Predictions of a model fitted to DFT for known or invented materials:

When pyrite-type PdAs2(100)/tetragonal CdSnAs2(100) is calculated with ML-r2SCAN+rVV10, the shortest interatomic distance across the interface is 2.41 Å.
We ran ML-r2SCAN+rVV10 on Fm-3m MgO(100) on Pmmn Cu3Al(100) and found that its shortest interatomic distance across the interface is 1.97 Å.
When orthorhombic CaZrO3(010)/orthorhombic MgTe2O5(001) is calculated with ML-r2SCAN+rVV10, the shortest interatomic distance across the interface is 2.08 Å.
We ran ML-r2SCAN+rVV10 on bcc V(110)/Ta3O(10-10) [P-31c] and found that its shortest interatomic distance across the interface is 2.12 Å.
When hexagonal YGa2(10-11)/monoclinic Sc2Si2O7(110) is calculated with ML-r2SCAN+rVV10, the shortest interatomic distance across the interface is 2.12 Å.
When tetragonal NbPd3(112)/monoclinic Cu2GeSe3(010) is calculated with ML-r2SCAN+rVV10, the shortest interatomic distance across the interface is 2.43 Å.
When fluorite-type DyH2(110)/orthorhombic TlF3(010) is calculated with ML-r2SCAN+rVV10, the shortest interatomic distance across the interface is 2.04 Å.
When cubic MgS(100)/orthorhombic ScAlN2(010) [wurtzite (10-10)] is calculated with ML-r2SCAN+rVV10, the shortest interatomic distance across the interface is 2.10 Å.
We ran ML-r2SCAN+rVV10 on P6/mmm YGa2(10-11) on I4/mmm TiH2(101) and found that its shortest interatomic distance across the interface is 2.09 Å.
When P-4m2 InGaSb2(100) [zincblende (110)] on I-42m Cu2CdGeTe4(001) is calculated with ML-r2SCAN+rVV10, the shortest interatomic distance across the interface is 2.55 Å.
When α-Pt2Si(112)/tetragonal K2MgH4(001) is calculated with ML-r2SCAN+rVV10, the shortest interatomic distance across the interface is 1.85 Å.
When cubic AlSb(110)/orthorhombic CuSbS2(001) is calculated with ML-r2SCAN+rVV10, the shortest interatomic distance across the interface is 2.30 Å.
We ran ML-r2SCAN+rVV10 on body-centered tetragonal In(110)/chalcopyrite MgSiSb2(101) and found that its shortest interatomic distance across the interface is 2.76 Å.
We ran ML-r2SCAN+rVV10 on C40 NbGe2(10-10)/hexagonal InGaO3(10-12) and found that its shortest interatomic distance across the interface is 1.90 Å.
We ran ML-r2SCAN+rVV10 on hexagonal NiAs(10-10)/cubic SiGe(110) and found that its shortest interatomic distance across the interface is 2.31 Å.
We ran ML-r2SCAN+rVV10 on trigonal SrZn2P2(10-11)/orthorhombic YAlO3(110) and found that its shortest interatomic distance across the interface is 2.08 Å.
When tetragonal Nb3Si2(100)/tetragonal Cr5B3(101) is calculated with ML-r2SCAN+rVV10, the shortest interatomic distance across the interface is 2.10 Å.
We ran ML-r2SCAN+rVV10 on L21 Co2FeAl(111)/tetragonal K2UO4(001) and found that its shortest interatomic distance across the interface is 1.89 Å.
When R3m ZrCl2(0001) on Fm-3m SrO(100) is calculated with ML-r2SCAN+rVV10, the shortest interatomic distance across the interface is 3.32 Å.
We ran ML-r2SCAN+rVV10 on 4H-CdBr2(0001) [4H polytype]/orthorhombic PbBr2(001) and found that its shortest interatomic distance across the interface is 3.53 Å.
When Fm-3m RbF(100) on F-43m AlP(110), fit 2 is calculated with ML-r2SCAN+rVV10, the shortest interatomic distance across the interface is 1.73 Å.
When tetragonal SnO(001)/hexagonal MoSe2(0001) is calculated with ML-r2SCAN+rVV10, the shortest interatomic distance across the interface is 3.76 Å.
When P63mc Ru7B3(10-10) on I4/m Ti5Se4(110) is calculated with ML-r2SCAN+rVV10, the shortest interatomic distance across the interface is 2.27 Å.
When cubic CdS(110)/tetragonal Zr2Ni(101), lattice match 3 is calculated with ML-r2SCAN+rVV10, the shortest interatomic distance across the interface is 2.40 Å.
We ran ML-r2SCAN+rVV10 on hexagonal SrAgP(10-10)/cubic Ge(110) and found that its shortest interatomic distance across the interface is 2.39 Å.
We ran ML-r2SCAN+rVV10 on cubic KCl(100)/tetragonal AlInP2(001) [zincblende (100)] and found that its shortest interatomic distance across the interface is 2.81 Å.
When Cmcm ZrSi2(010) on I-42d AgAlSe2(110) is calculated with ML-r2SCAN+rVV10, the shortest interatomic distance across the interface is 2.54 Å.
We ran ML-r2SCAN+rVV10 on rhombohedral Bi2GeTe4(0001)/tetragonal InGaAs2(112) [zincblende (110)] and found that its shortest interatomic distance across the interface is 3.22 Å.
We ran ML-r2SCAN+rVV10 on Cc BiScO3(010) on Fm-3m PbS(110) and found that its shortest interatomic distance across the interface is 2.32 Å.
We ran ML-r2SCAN+rVV10 on zinc-blende ZnTe(110)/cubic BaS(100) and found that its shortest interatomic distance across the interface is 2.33 Å.
We ran ML-r2SCAN+rVV10 on tetragonal SrO2(001)/rock-salt KH(100), lattice match 2 and found that its shortest interatomic distance across the interface is 2.46 Å.
We ran ML-r2SCAN+rVV10 on cubic CsHgF3(110)/orthorhombic PbBr2(100) and found that its shortest interatomic distance across the interface is 2.30 Å.